Neural-network predictions for real and hypothetical materials (not simulated directly):

At the ML-r²SCAN+rVV10 level, hexagonal ZrTi3Cr3Te4S5 in P-6m2 shows a density of 5.42 g/cm³.

According to ML-r2SCAN, Ta9Ni25Sn5Rh in P4/mmm has a density of 11.8 g/cm³.

At the ML-r2SCAN level, tetragonal Y2Rh4SnAs3 in P-4m2 shows a density of 8.50 g/cm³.

At the ML-r2SCAN level, tetragonal CrPd2Rh3 in I4 shows a density of 11.4 g/cm³.

According to ML-r2SCAN, trirutile-type Sb2NiO6 has a density of 6.61 g/cm³.

According to ML-r²SCAN+rVV10, rhombohedral ordered Ba0.5Ca0.5MgAsF in R32 has a density of 3.92 g/cm³.

According to ML-r2SCAN, orthorhombic ScSmIn in Pmma has a density of 6.60 g/cm³.

At the ML-r2SCAN level, trigonal Cr2Te3 (chromium(III) telluride) in P-31c shows a density of 6.30 g/cm³.

At the ML-r²SCANh level, monoclinic Ca5CoO6 in C2/m shows a density of 3.77 g/cm³.

According to ML-r2SCAN, cubic PdIrCuGa in F-43m has a density of 13.4 g/cm³.

According to ML-r²SCAN+rVV10, monoclinic W4RhF4 in C2/m has a density of 11.7 g/cm³.

According to ML-r2SCAN, rhombohedral Ta26Nb3V3 in R-3m has a density of 15.0 g/cm³.